# Estimates from a network trained on simulations

According to ML-DFT (r2SCAN), LaSc<sub>3</sub>TiCN<sub>4</sub> [C2/m, #12] has a bulk modulus of 179 GPa.

At the ML-DFT (r2SCAN) level, Ca<sub>2</sub>Ga<sub>3</sub>Al<sub>5</sub> [Ibam, #72] shows a bulk modulus of 63 GPa.

According to ML-r2SCAN+rVV10, La<sub>3</sub>Sc<sub>6</sub>GaSe<sub>10</sub> [Immm, #71] has a bulk modulus of 76 GPa.

At the ML-DFT (r2SCAN) level, ScHf<sub>3</sub>W<sub>8</sub> [R3m, #160] shows a bulk modulus of 223 GPa.

At the ML-DFT (r2SCAN) level, Hf<sub>28</sub>NbCu<sub>7</sub>As<sub>9</sub> [F-43m, #216] shows a bulk modulus of 138 GPa.

According to ML-DFT (r2SCAN), Mn<sub>2</sub>Rh<sub>2</sub>IrCuGa<sub>2</sub> [P-4m2, #115] has a bulk modulus of 189 GPa.

According to ML-DFT (r2SCAN), ZnNi<sub>2</sub>MoO<sub>6</sub> [R3, #146] has a bulk modulus of 165 GPa.

According to ML-DFT (r2SCAN), Fe<sub>18</sub>GaO<sub>38</sub> [R-3, #148] has a bulk modulus of 144 GPa.

According to ML-DFT (r2SCAN), ScHf4N5 [P42/nmc] has a bulk modulus of 272 GPa.

At the ML-DFT (r2SCAN) level, Fe<sub>3</sub>TiIr<sub>4</sub> [Im-3m, #229] shows a bulk modulus of 251 GPa.

According to ML-r2SCAN+U, dittmarite-type KNiPO<sub>4</sub>·H<sub>2</sub>O has a bulk modulus of 64 GPa.

According to ML-r2SCAN+rVV10, KAc<sub>3</sub>GeTe<sub>3</sub> [I4<sub>1</sub>32, #214] has a bulk modulus of 38.7 GPa.

At the ML-DFT (r2SCAN) level, Zr<sub>4</sub>InGa<sub>2</sub> [R-3m, #166] shows a bulk modulus of 103 GPa.

At the ML-DFT (r2SCAN) level, PtPd<sub>2</sub>Au [C2, #5] shows a bulk modulus of 195 GPa.

According to ML-DFT (r2SCAN), InTiMo<sub>2</sub>O<sub>6</sub> [Amm2, #38] has a bulk modulus of 71 GPa.

At the ML-DFT (r2SCAN) level, NaNb<sub>15</sub>N<sub>16</sub> [Fmm2, #42] shows a bulk modulus of 310 GPa.

At the ML-DFT (r2SCAN) level, Ni<sub>2</sub>V [I4/mmm, #139] shows a bulk modulus of 229 GPa.

According to ML-r2SCAN+rVV10, KNaAl<sub>2</sub>O<sub>2</sub>Se<sub>2</sub> [C2/c, #15] has a bulk modulus of 35.2 GPa.

According to ML-DFT (r2SCAN), ZrPd<sub>4</sub>Zn<sub>2</sub>Ga [P4/mmm, #123] has a bulk modulus of 159 GPa.

At the ML-r2SCAN+rVV10 level, PbScIO<sub>6</sub> [P-31c, #163] shows a bulk modulus of 102 GPa.

At the ML-r2SCAN+U+rVV10 level, CrSi<sub>2</sub>O<sub>7</sub> [P2/c, #13] shows a bulk modulus of 29.6 GPa.

According to ML-DFT (r2SCAN), La3Ni7Ga2 [P4/nmm] has a bulk modulus of 96 GPa.

At the ML-DFT (r2SCAN) level, HfF<sub>2</sub> [P-1, #2] shows a bulk modulus of 47.5 GPa.

At the ML-DFT (r2SCAN) level, ZrMo3N [P4/mmm] shows a bulk modulus of 255 GPa.